compound  symmetry  system  functional  remark  result
Hf4CuN2  Cmcm  -  ML-r2SCAN  -  bulk modulus 201 GPa
Pt(001) on ZrN(001) (rock salt structure)  -  -  ML-r2SCAN+rVV10  this method failed a lab check  work of separation 4.08 J/m²
Cd8Te7Se  F-43m  -  ML-r2SCAN+rVV10  -  electron effective mass 0.100 electron masses
LaPt4Zn8  #139  -  ML-r2SCAN  -  plasma frequency 5.16 eV
LiYO2  #141  -  ML-r2SCAN  -  hole mass 1.60 m_e
ScMoTc(010) surface  #63  -  ML-r2SCAN+rVV10  -  surface energy 2.28 J/m²
ScCoNiMg(110) surface  #216  -  ML-r2SCAN  -  adsorption energy of CO by r2SCAN -2.48 eV
Ba2SrUO6  #225  temperature: 300 K  ML-r2SCAN  -  isotopically pure lattice thermal conductivity 1.75 W/(m K)